Rough figures, taken from calculations and perturbed at random.

Using approximate r2SCAN meta-GGA, we find that the Em (3D) for interstitial He diffusion in rock salt titanium carbide (Fm-3m, no. 225) is about 0.35 eV.
Note on Mn migration by the vacancy mechanism in Ni (Fm-3m, fcc, on Ni's site, paired with a vacancy of Ni): Em (3D) with approximate r2SCAN meta-GGA is about 1.37 eV.
The approximate r2SCAN meta-GGA prediction for the migration energy along [0 0 1] of interstitial Zn diffusion in zircon-type hafnium silicate (I4₁/amd, no. 141, charge state +2) is about 0.1 eV.
For interstitial Al diffusion in zinc blende ZnSe (F-43m, no. 216, charge state +3) (remark: In r2SCAN a form with the displaced host atom further from the guest, or the host further rearranged, lies up to 0.2 eV below the lowest compact form), we find the approximate HSE06 hybrid DFT Em (3D) to be about 1.4 eV.
In the case of Mo migration by the interstitial mechanism in HfO2 (Pca21, polar orthorhombic, charge +2) (remark: If the spin changes on the way, to 2 unpaired electrons, the barrier in r2SCAN could be as low as 2.79 eV; If the spin changes on the way, to 2 unpaired electrons, the barrier in HSE06 could be as low as 2.98 eV), the migration energy along [1 0 0] from approximate r2SCAN meta-GGA is 2.9 eV.
The approximate HSE06 hybrid DFT prediction for the migration barrier within the (0 0 1) plane of interstitial C diffusion in rhombohedral lanthanum aluminate (R-3c, no. 167, charge state +4) is about 1.98 eV.
Within approximate HSE06 hybrid DFT, the migration barrier within the (1 0 0) plane for diffusion of the F(O)-V(O) complex in monoclinic hafnium oxide (P2₁/c, no. 14, charge state +1) comes to about 2.7 eV.
For a system consisting of interstitial Cu diffusion in wurtzite beryllium oxide (P6₃mc, no. 186, charge state +1), the approximate HSE06 hybrid DFT migration barrier within the (0 0 1) plane is about 0.37 eV.
The approximate r2SCAN meta-GGA prediction for the Em (3D) of diffusion of the Ag(Co)-V(Co) complex in fluorite-type cobalt disilicide (Fm-3m, no. 225) is about 2.35 eV.
At the approximate r2SCAN meta-GGA level, the Em (3D) for interstitial H diffusion in zinc blende gallium arsenide (F-43m, no. 216, charge state -1) is about 0.94 eV.
When interstitial Br diffusion in zinc blende boron arsenide (F-43m, no. 216, charge state +1) is treated with approximate HSE06 hybrid DFT, the Em (3D) is about 1.0 eV.
Going by approximate HSE06 hybrid DFT, the migration barrier within the (0 0 1) plane for interstitial B diffusion in bulk 2H-molybdenum disulfide (P6₃/mmc, no. 194, charge state -1) should be 0.99 eV.
The approximate HSE06 hybrid DFT number for the migration barrier within the (1 1 -1) plane of Au migration by the interstitial mechanism in BAs (F-43m, zinc-blende, charge -1) is 1.7 eV.
We report the approximate r2SCAN meta-GGA Em (3D) for diffusion of the N(O)-V(O) complex in zircon-type ZrSiO₄ (I4₁/amd, no. 141, charge state -1) (remark: At the highest saddle the closed shell isn't the lowest electronic state) as about 4.23 eV.
The migration barrier within the (0 0 1) plane for interstitial O diffusion in bulk 2H-tungsten diselenide (P6₃/mmc, no. 194, charge state 0), according to approximate HSE06 hybrid DFT, is 1.78 eV.
Approximate r2SCAN meta-GGA | interstitial Na diffusion in bixbyite scandium oxide (Ia-3, no. 206, charge state +1) | Em (3D) | 1.21 eV
If approximate HSE06 hybrid DFT is used for interstitial As diffusion in rutile germanium dioxide (P4₂/mnm, no. 136, charge state +5), the resulting migration energy along [1 0 0] is 1.31 eV.
The short answer is that the approximate HSE06 hybrid DFT Em (3D) for interstitial C diffusion in α-quartz silica (P3₂21, no. 154, charge state 0) (remark: The r2SCAN search in 72 sites also met a path whose top is at only about 2.5 eV; The lowest form's or the saddle's largest moves, in the smaller cell and then in HSE06, add up to over 0.8 Å, so HSE06's value is less sure) is 3.1 eV.
